Q: What does ML-r²SCAN+rVV10 shifted to the HSE06 gap give for CdSe (space group #154)?
A: The refractive index at 589 nm for light polarized along c is 3.2.

Task: estimate the ML-r²SCAN + spin-orbit coupling result for OsTl2Br2Cl4 (space group #12).
Answer: conduction-band spin splitting 0 meV

Q: What does ML-r²SCAN shifted to the HSE06 gap give for Rb6Cu2O5 (space group C2/m)?
A: The ideal solar conversion efficiency of a 0.5 micron thick PV cell without phonon-assisted absorption is 5 %.

Task: estimate the ML-r2SCAN meta-GGA result for the VScO4 (011) surface (space group #63).
Answer: mean of the two principal surface stresses (tension positive) 0.4 N/m